Predictions of a model fitted to DFT for materials that may not exist (not calculations).

| crystal | space group | system | functional | adsorption energy of H by r2SCAN [eV] |
|---|---|---|---|---|
| Mn2Tl2NiS7 | Pmm2, no. 25 | (100) face | ML-r2SCAN | -0.21 |